crystal	symmetry	system	method	remark	result
junction between La0.5Bi0.5ScO3 and YScO3, pseudomorphic on Ba0.5Ca0.5Hf0.5Ti0.5O3(001)	-	-	an ML model of a dielectric-dependent hybrid+SOC	this method failed a lab check	valence band offset of La0.5Bi0.5ScO3 with respect to YScO3 0.8 eV
Si43As27Se30 glass (at.%)	-	-	ML-r²SCAN+rVV10	a learned potential made the glass	material density 3.6 g cm⁻³
Ti2Ga3–4H-SiC(000-1) interface	-	-	ML-r2SCAN meta-GGA	-	specific interfacial energy 1.6 J/m2
glassy Al62Ni21P17 (at.%)	-	-	ML-r2SCAN meta-GGA	a learned potential made the glass	material density 3.9 g cm⁻³
(1 1 0) V5NbSb2 surface	P-4m2	-	ML-r2SCAN meta-GGA	-	work function φ 4.1 eV
a-Al2O3 with a crystalline Ga3Sb overlayer	-	-	ML-r2SCAN meta-GGA	a learned potential made the glass	unrelaxed W_ad 0.6 J/m2
CuAl2 on BP(001)	-	-	ML-r2SCAN meta-GGA	-	specific interfacial energy 1.2 J/m2
RhCo2MgC	P4/mmm	neutral C vacancy, C-rich limit	ML-r2SCAN meta-GGA	-	E_f 0.3 eV
Sr2TiO4(001) contacted by CuAu(001)	-	-	ML-r²SCAN+rVV10 with HSE06 band edges	this method failed a lab check	electron barrier height 0.2 eV
BaPdS2(110)/InP(100) interface	-	-	ML-r²SCAN+rVV10 with HSE06 band edges	-	valence band offset of BaPdS2 with respect to InP -0.4 eV
NaZn2AlSe4	I-4	(110) surface	ML-r²SCAN+rVV10	-	surface energy 0.5 J/m2
(1 1 0) Sn6HfO8 surface	F-43m	-	ML-r²SCAN+rVV10	-	surface energy 0.5 J/m2